Surrogate-model predictions

[estimated r²SCAN+rVV10] tetragonal MoO2(101)/KNdS2(10-14) interface (remark: this method failed a lab check: work of separation): work of separation = 0.96 J/m²
[estimated r²SCAN+rVV10] Ni(001) on Si3N4(0001) (α-silicon nitride structure) (remark: this method failed its lab check): work of separation = 2.96 J/m²
[estimated r²SCAN+rVV10] Hf3Te2(001)/BAs(110) interface (remark: this method failed a lab check: work of separation): work of separation = 0.34 J/m²
[estimated r²SCAN+rVV10] Pt2Ge(10-10)/CaZnF4(112) interface (remark: this method failed a lab check: work of separation): work of separation = 0.69 J/m²
[estimated r²SCAN+rVV10] P-3m1 MgBr2(0001) on Fm-3m CeO2(111): work of separation = 0.34 J/m²
[estimated r²SCAN+rVV10] Ag(001) on TiSi2(111) (C54 type) (remark: this method has passed no lab check, and failed one on pairs that react): work of separation = 1.78 J/m²
[estimated r²SCAN+rVV10] Ho(0001)/LaMg2(100) interface: work of separation = 2.08 J/m²
[estimated r²SCAN+rVV10] ThNi2(0001)/Hf5Te4(110) interface: work of separation = 2.32 J/m²
[estimated r²SCAN+rVV10] BeO(10-10)/KAuO2(010) interface: work of separation = 0.26 J/m²
[estimated r²SCAN+rVV10] TiTe2(0001)/Nb5B6(010) interface: work of separation = 2.14 J/m²
[estimated r²SCAN+rVV10] P-6m2 WC(10-11) on Pm-3m SrMg(111): work of separation = 2.22 J/m²
[estimated r²SCAN+rVV10] body-centered cubic W(110)/Bi2Al4O9(010) interface (remark: this method failed a lab check: work of separation): work of separation = 1.85 J/m²